Machine-learning estimates, not calculations

CuAl(001) on top of CoGa$_{3}$(001) was studied in ML-estimated r2SCAN+rVV10, where its ideal work of separation equals 2.62 J m-2.
zinc silicon nitride (010) on top of Y$_{3}$TaO$_{7}$(010) was studied in ML-estimated r2SCAN+rVV10, where its ideal work of separation equals 1.78 J m-2.
Ti$_{2}$AlN(0001) on top of BaCu$_{2}$S$_{2}$(101) was studied in ML-estimated r2SCAN+rVV10 (remark: this method failed a lab check: work of separation), where its ideal work of separation equals 3.02 J m-2.
Fm-3m YH2(111) on P6/mmm TaB2(10-11) was studied in ML-estimated r2SCAN+rVV10, where its ideal work of separation equals 2.03 J m-2.
hafnium nitride (100) on top of ruthenium dioxide (101) was studied in ML-estimated r2SCAN+rVV10, where its ideal work of separation equals 3.57 J m-2.
Within ML-estimated r2SCAN+rVV10, titanium(0001) on top of rubidium selenide (110) (remark: this method failed a lab check: work of separation) is found to have an ideal work of separation of 1.04 J m-2.
Within ML-estimated r2SCAN+rVV10, niobium diantimonide (20-1) on top of rhombohedral indium monoselenide (0001) (remark: this method failed a lab check: work of separation) is found to have an ideal work of separation of 0.26 J m-2.
Within ML-estimated r2SCAN+rVV10, chromium sulfide bromide (001) on top of hafnium disulfide (0001) is found to have an ideal work of separation of 0.19 J m-2.
Within ML-estimated r2SCAN+rVV10, a film of cobalt aluminide (110) on osmium dioxide (101) (remark: this method has passed no lab check, and failed one on pairs that react) is found to have an ideal work of separation of 2.94 J m-2.
Within ML-estimated r2SCAN+rVV10, Pm-3m ScAl3(100) on P63/mmc K3As(0001) (remark: this method failed a lab check: work of separation) is found to have an ideal work of separation of 0.58 J m-2.
hafnium nitride (100) on top of BaNbO$_{3}$(100) was studied in ML-estimated r2SCAN+rVV10, where its ideal work of separation equals 1.81 J m-2.
Within ML-estimated r2SCAN+rVV10, Pmmn Cu3Sn(100) on P42/mnm TaO2(110) is found to have an ideal work of separation of 1.1 J m-2.
Within ML-estimated r2SCAN+rVV10, indium arsenide (110) on top of tetragonal zirconia(001) is found to have an ideal work of separation of 0.46 J m-2.
Within ML-estimated r2SCAN+rVV10, YGa$_{2}$(11-20) on top of LaOS(110) (remark: this method failed a lab check: work of separation) is found to have an ideal work of separation of 1.67 J m-2.
Within ML-estimated r2SCAN+rVV10, zirconium carbide (100) on top of TiGa$_{3}$(112) is found to have an ideal work of separation of 2.18 J m-2.
TbMg(100) on top of dititanium nitride (210) was studied in ML-estimated r2SCAN+rVV10, where its ideal work of separation equals 2.84 J m-2.
Within ML-estimated r2SCAN+rVV10, copper(111) on top of SrGeTeO$_{6}$(11-22) (remark: this method failed a lab check: work of separation) is found to have an ideal work of separation of 1.33 J m-2.
Within ML-estimated r2SCAN+rVV10, Nb$_{3}$Pt(111) on top of thulium(10-11) is found to have an ideal work of separation of 3.65 J m-2.
Within ML-estimated r2SCAN+rVV10, P-3m1 Ba5Ta4O15(0001) on Fm-3m Rb2Se(111) is found to have an ideal work of separation of 0.91 J m-2.
P63mc Ru7B3(0001) on Im-3m K(100) was studied in ML-estimated r2SCAN+rVV10, where its ideal work of separation equals 1.55 J m-2.
molybdenum diphosphide (010) on top of yttrium dihydride (111) was studied in ML-estimated r2SCAN+rVV10, where its ideal work of separation equals 1.96 J m-2.
R-3m As(0001) on P63/mcm Ti5Si3(0001) was studied in ML-estimated r2SCAN+rVV10, where its ideal work of separation equals 2.3 J m-2.
Within ML-estimated r2SCAN+rVV10, Cmcm SrSn(010) on P42/mnm CrO2(100) is found to have an ideal work of separation of 2.07 J m-2.
lanthanum phosphide (100) on top of magnesium antimonide (10-11) was studied in ML-estimated r2SCAN+rVV10, where its ideal work of separation equals 0.97 J m-2.
Within ML-estimated r2SCAN+rVV10, titanium aluminide (110) on top of PtSn$_{2}$(111) is found to have an ideal work of separation of 1.89 J m-2.
Ti$_{4}$O$_{5}$(100) on top of ZrRu(111) was studied in ML-estimated r2SCAN+rVV10, where its ideal work of separation equals 3.57 J m-2.
I4/mcm Cr5B3(001) on Pca21 CoAsS(100) was studied in ML-estimated r2SCAN+rVV10 (remark: this method failed a lab check: work of separation), where its ideal work of separation equals 3.96 J m-2.
Within ML-estimated r2SCAN+rVV10, zirconium dihydride (101) on top of indium monosulfide (010) (remark: this method failed a lab check: work of separation) is found to have an ideal work of separation of 2.14 J m-2.
Ir$_{2}$Si(100) on top of gallium phosphide (100) was studied in ML-estimated r2SCAN+rVV10 (remark: this method failed a lab check: work of separation), where its ideal work of separation equals 3.82 J m-2.
Within ML-estimated r2SCAN+rVV10, ruthenium(10-10) on top of vanadium aluminum carbide (0001) is found to have an ideal work of separation of 6 J m-2.
copper(100) on top of Pt$_{3}$Ge(211) was studied in ML-estimated r2SCAN+rVV10, where its ideal work of separation equals 3.36 J m-2.
Within ML-estimated r2SCAN+rVV10, P63/mmc Hf(10-11) on I-42d CuAlTe2(001) (remark: this method failed a lab check: work of separation) is found to have an ideal work of separation of 2.32 J m-2.